Output of a DFT surrogate (not simulated directly):

Calculations on ScTa3(VO4)6 in R3 (at 300 K) with ML-r2SCAN yield a heat capacity weighted anharmonic linewidth percent of frequency of 5.46.

With ML-r²SCAN shifted to the HSE06 gap with spin–orbit coupling, we obtain for BaMg4Te5 in I4/mmm an efficiency of an ideal solar cell 0.5 μm thick by direct absorption of 13.1 %.

Calculations on ZnRu3 in Imm2 with ML-r2SCAN yield a Debye temperature of 474 K.

Calculations on LaPS3 in P21/m with ML-r²SCAN with spin–orbit coupling yield a conduction spin splitting of 0.0 meV.